Estimates, from a fitted model

For each compound: ML-estimated Vickers hardness [gigapascals]; ML-estimated formation enthalpy per atom [eV/atom]; ML-estimated Debye characteristic temperature [kelvins]; ML-estimated atomic volume [Å³/atom]
ScSi6: 8.5, -0.17, 572, 17.76
B2I: 6.3, -0.13, 281, 18.54
Eu2HgO4: 5.4, -2.63, 272, 15.47
MnHB2 (space group P21/c): 14.0, -0.21, 851, 6.90
Lu2Fe5Si: 9.0, -0.35, 341, 14.83
Ir3Y4: 4.57, -0.74, 208, 22.4
La0.26Ho0.74: 0.54, -0.06, 168, 32.2
Mn2Si3: 11.6, -0.29, 730, 12.08
SbAsS4 (space group I41/acd): 0.86, -0.19, 203, 24.1
LiPd2: 2.43, -0.28, 290, 15.05
MgSi0.9C0.1N2Yb0.02O0.03: 14.6, -1.36, 817, 10.96
IrNi3: 1.63, 0.01, 395, 11.82
Zr0.76Ta0.24C: 27.6, -1.02, 672, 12.52
Sc2NiO4: 10.3, -3.12, 555, 11.28
Ir0.38Pd5.62 (space group Fm-3m): 0.90, 0.03, 275, 14.76
Ga8Li4Yb: 4.37, -0.36, 304, 17.15